Properties predicted by machine learning for possibly hypothetical materials

ML-DFT-r2SCAN run on SrIn2As2O7 in P-1, No. 2 (remark: without LO-TO splitting) finished: highest zone-center phonon = 816 cm-1
ML-DFT-r2SCAN run on BaPt2O3 in R-3m, No. 166 (remark: without LO-TO splitting) finished: highest zone-center phonon = 639 cm-1
ML-DFT-r2SCAN run on HgAsF7 in P21/m, No. 11 (remark: without LO-TO splitting) finished: highest zone-center phonon = 741 cm-1
ML-DFT-r2SCAN run on NaBi(CS3)2 in P21/c, No. 14 (remark: without LO-TO splitting) finished: highest zone-center phonon = 1025 cm-1
ML-DFT-r2SCAN run on ScAl3N4 in Amm2, No. 38 (remark: without LO-TO splitting) finished: highest zone-center phonon = 763 cm-1
ML-r2SCANh run on Ca3Ti2Se7 in I4/mmm, No. 139 (remark: without LO-TO splitting) finished: highest zone-center phonon = 302 cm-1
ML-r2SCAN+U run on BeNiAl4O8 in Cmc21, No. 36 (remark: without LO-TO splitting) finished: highest zone-center phonon = 893 cm-1
ML-DFT-r2SCAN run on SrBiO2Br in Cmcm, No. 63 (remark: without LO-TO splitting) finished: highest zone-center phonon = 557 cm-1
ML-r2SCAN+rVV10 run on PdSiTe3 in C2/m, No. 12 (remark: without LO-TO splitting) finished: highest zone-center phonon = 414 cm-1
ML-DFT-r2SCAN run on Ca3Pt2ZrO9 in P63/mmc, No. 194 (remark: without LO-TO splitting) finished: highest zone-center phonon = 772 cm-1
ML-r2SCAN+U run on Pb3O2(OH)2 in I-4, No. 82 (remark: without LO-TO splitting) finished: highest zone-center phonon = 3489 cm-1
ML-r2SCAN+rVV10 run on K4Pu2Sc4Se3S8 in P1, No. 1 (remark: without LO-TO splitting) finished: highest zone-center phonon = 330 cm-1